Surrogate-model predictions

Compound	Symmetry	Case	Functional	Migration barrier [eV]
CaF2	Fm-3m, #225	vacancy-mediated S diffusion on the F sublattice, fluorite-type, charge state +2	surrogate DFT-HSE06	1.76
LiTaO3	R3c, #161	diffusion of interstitial Co, rhombohedral, charge state +1	estimated DFT-r2SCAN	1.43
Al2O3	R-3c, #167	diffusion of interstitial W, corundum, charge state +6	surrogate DFT-r2SCAN	4.76
InP	-	diffusion of interstitial C, charge state +4	surrogate DFT-r2SCAN	1.68
SiC	P6_3mc, #186	vacancy-mediated Li diffusion on the Si sublattice, 4H, charge state -1	ML-predicted DFT-HSE06	4.36
Sc2O3	Ia-3, #206	diffusion of interstitial Pd, bixbyite, charge state 0	ML-estimated DFT-r2SCAN	0.87
In2O3	Ia-3, #206	vacancy-mediated Fe diffusion on the In sublattice, bixbyite, charge state +2	ML-estimated DFT-r2SCAN	2.69
AlAs	-	vacancy-mediated La diffusion on the Al sublattice, charge state -3	ML-estimated DFT-r2SCAN	2.34